Machine-learning estimates (not calculations):

Compound, Symmetry, Method, Effective mass of electrons [m0]
Ca₂O₃, "R3̄, rhombohedral", ML-DFT-r2SCAN, 2.10